Estimated by a model fitted to DFT

| Crystal | Symmetry | System | Method | Remark | Result |
|---|---|---|---|---|---|
| HfO2 | Pca21 | B on Hf's site next to C on O's site | ML-predicted DFT-HSE06 | shallow levels aren't counted | transition level ε(-3/-5) measured from the VBM 5.86 eV |
| 4H-silicon carbide | - | pair made of P incorporated on the C sublattice and Zn incorporated on the C sublattice (PC–ZnC) | ML-predicted DFT-HSE06 | shallow levels aren't counted | transition level ε(+2/+1) measured from the VBM 0.34 eV |
| α-quartz silicon dioxide | P3₂21 | pair made of Al incorporated on the Si sublattice and As incorporated on the O sublattice (AlSi–AsO) | estimated DFT-HSE06 | shallow levels aren't counted | transition level ε(-1/-2) measured from the VBM 5.43 eV |